Properties predicted by machine learning for materials that may not exist

compound, space group, case, method, remark, result
Rb₂HgBr₃Cl, Immm, -, ML-r²SCAN+rVV10, -, hole effective mass mh* 0.79 mₑ
HgGa₂SiAs₄, I4̄2m, V_{Ga}, ML-DFT-HSE06, further charges may be stable, ε(1+/0) − Ev 0.53 eV
Sc₃ZrC₂NHF, R3m, -, ML-DFT-r2SCAN, -, estimated electronic band gap 0.09 eV
Th₃Zr₃Ta₆Mn₄Co₂, Fmm2, -, ML-DFT-r2SCAN, -, intraband plasma frequency 2.12 eV
Sr₉Zn₁₇BeO₂₇, R3m, -, ML-DFT-r2SCAN, -, K0 112 GPa
BaGa₂Se₄(001) slab, Cccm, from the bulk band edges, ML-DFT-HSE06, -, ionization potential (IP) 4.55 eV
Cu₂BeO₃, Pmmn, -, "ML-r²SCAN+U+rVV10, with HSE06's ε∞", -, total (electronic + ionic) dielectric constant 9.3
amorphous 45.4Al₂O₃-22.7Y₂O₃-31.9SiO₂ (mol%), -, -, ML-DFT-r2SCAN, a learned potential made the glass, formation energy per atom -3.28 eV/atom